Estimated by a model fitted to DFT

In2O3 [Ia-3], C on interstitial sites in charge state 0, bixbyite / ML-HSE06 / migration energy 2.17 eV
Ga2O3 [C2/m], Te migration by the interstitial mechanism, β-phase, charge +2 / ML-r2SCAN / hopping barrier for long-range diffusion 0.7 eV